These calculated values have been blurred a little, so none is exact.

Applied to Ge_Al, Ge_Ga or Ge_In at the In₀.₅Al₀.₅P/In₀.₅Ga₀.₅P(001) interface (1.55×10¹⁴ per cm²), approximate r2SCAN gives the segregation energy from bulk In₀.₅Al₀.₅P as -0.10 eV.
With exchange and correlation described by approximate HSE06, the segregation energy from bulk In₀.₅Al₀.₅As for Zn incorporated on Al or In sites at the In₀.₅Al₀.₅As/InP(001) heterojunction interface (1.43×10¹⁴ per cm²) is 0.0 eV.
As for Na_i at the Si₀.₅Ge₀.₅/Ge(001) heterointerface (1.55×10¹⁴ per cm²) (remark: the alloy is an ordered stand-in), the segregation energy from bulk Si₀.₅Ge₀.₅ with approximate HSE06 comes out at -0.04 eV.
For zinc occupying germanium or silicon sites at the interface of silicon grown on (001)-oriented Si₀.₇₅Ge₀.₂₅ (0.83×10¹⁴ per cm²) (remark: the alloy is an ordered stand-in), the segregation energy from bulk Si₀.₇₅Ge₀.₂₅ expected from approximate r2SCAN is 0.0 eV.
For the segregation energy from bulk Al₀.₂₅Ga₀.₇₅N of O_N at the Al₀.₂₅Ga₀.₇₅N/GaN(0001) interface (2.85×10¹⁴ per cm²), approximate r2SCAN yields 0.0 eV.
Density functional theory with approximate HSE06 puts the segregation energy from bulk GaN for Sb_N at the In₀.₂₅Ga₀.₇₅N/GaN(0001) interface (2.85×10¹⁴ per cm²) at -0.69 eV.
Based on approximate r2SCAN, the segregation energy from bulk Si₀.₇₅Ge₀.₂₅ for Si₀.₇₅Ge₀.₂₅ on (110) Si with Se substitution for either Ge or Si at the interface (0.6×10¹⁴ per cm²) (remark: the alloy is an ordered stand-in) is estimated at -0.1 eV.
What does approximate HSE06 give for the segregation energy from bulk Si of lead occupying germanium or silicon sites at the interface of silicon grown on (001)-oriented Si₀.₇₅Ge₀.₂₅ (1.66×10¹⁴ per cm²) (remark: the alloy is an ordered stand-in)? 0.06 eV.
The entry for Zn in place of Si at the interface of GaP on Si(001) (1.69×10¹⁴ per cm²) records the approximate HSE06 segregation energy from bulk Si as about -0.95 eV.
